These calculated values have been blurred a little, so none is exact

crystal, case, method, result
A-La2O3, F-Al pair (F_O–Al_La), approximate HSE06 hybrid DFT, "complex binding energy (Al_La⁰ + F_O⁺¹ -> (Al_La–F_O)⁺¹, positive = bound) -0.03 eV"
B1 MgO, Al-Al pair (Al_Mg–Al_Mg), approximate HSE06 hybrid DFT, "complex binding energy (EF = Ev + Eg/2, positive = bound) -0.49 eV"